Surrogate-model predictions

We ran ML-estimated r2SCAN+rVV10 on Zr(101̄0)/BiNbO₄(110) (remark: this method failed a lab check: work of separation) and found that its work of separation is 4.29 J/m². When Cr₃C₂(001)/PbSe(100) is calculated with ML-estimated r2SCAN+rVV10 (remark: this method failed a lab check: work of separation), the work of separation is 2.23 J/m². When I4/mcm Zr2Ni(101) on Cmcm Pd3Te2(021) is calculated with ML-estimated r2SCAN+rVV10, the work of separation is 3.55 J/m². When V₃B₄(001)/Bi(0001) is calculated with ML-estimated r2SCAN+rVV10, the work of separation is 1.97 J/m². We ran ML-estimated r2SCAN+rVV10 on Ti(101̄1)/Ir₃Si(001) and found that its work of separation is 6.53 J/m². We ran ML-estimated r2SCAN+rVV10 on Pm-3n Mo3Ge(100) on P6/mmm YSi2(11-20) and found that its work of separation is 3.19 J/m². When I4/mmm Y2BiO2(101) on R-3m NaErS2(0001) is calculated with ML-estimated r2SCAN+rVV10 (remark: this method failed a lab check: work of separation), the work of separation is 1.24 J/m². We ran ML-estimated r2SCAN+rVV10 on I4/mmm In(101) on P4/nmm LaSF(001) (remark: this method failed a lab check: work of separation) and found that its work of separation is 0.55 J/m². We ran ML-estimated r2SCAN+rVV10 on Mo₂N(001)/Ga₂AsP(100) [zincblende (110)] (remark: this method failed a lab check: work of separation) and found that its work of separation is 1.85 J/m². We ran ML-estimated r2SCAN+rVV10 on TiRe(110)/TiO₂(110) (P4₂/mnm) (remark: this method failed a lab check: work of separation) and found that its work of separation is 2.46 J/m². We ran ML-estimated r2SCAN+rVV10 on BaZnOS(110)/NaLuS₂(0001) and found that its work of separation is 1.11 J/m². When Pmmm KAuO2(001) on Pmc21 AlGaN2(010) [wurtzite (10-10)] is calculated with ML-estimated r2SCAN+rVV10, the work of separation is 0.39 J/m². We ran ML-estimated r2SCAN+rVV10 on Pm-3m PrHg(110) on Pnma YFeO3(110) (remark: this method failed a lab check: work of separation) and found that its work of separation is 2.23 J/m². We ran ML-estimated r2SCAN+rVV10 on ScF₃(100)/SiSe₂(110) and found that its work of separation is 0.28 J/m². We ran ML-estimated r2SCAN+rVV10 on BaZnOS(010)/ZrSe₃(001) and found that its work of separation is 0.27 J/m². We ran ML-estimated r2SCAN+rVV10 on V-terminated V₃Si(111) covered by CuZn(110) (remark: this method has passed no lab check, and failed one on pairs that react) and found that its work of separation is 3.61 J/m². We ran ML-estimated r2SCAN+rVV10 on PrMg(100)/In(101) and found that its work of separation is 1.96 J/m². We ran ML-estimated r2SCAN+rVV10 on Ta₂C(011̄1)/Ir₃Si₄(100) and found that its work of separation is 3.69 J/m². When TlBiS₂(101̄4)/ZnSnSb₂(110) is calculated with ML-estimated r2SCAN+rVV10, the work of separation is 0.65 J/m². We ran ML-estimated r2SCAN+rVV10 on Nb₃Si(110)/Ta₅Si₃(110) and found that its work of separation is 4.87 J/m². When Ti₆O(101̄0)/rhombohedral Ga₂O₃(101̄1) is calculated with ML-estimated r2SCAN+rVV10 (remark: this method failed a lab check: work of separation), the work of separation is 4.29 J/m². We ran ML-estimated r2SCAN+rVV10 on Pm-3n V3Sb(100) on P-3m1 PtTe2(0001) and found that its work of separation is 1.98 J/m². We ran ML-estimated r2SCAN+rVV10 on Fm-3m NaI(100) on Ia-3 Sc2O3(100) and found that its work of separation is 0.6 J/m². When ScNi₂(100)/TaSi₂(101̄0) is calculated with ML-estimated r2SCAN+rVV10, the work of separation is 4.73 J/m².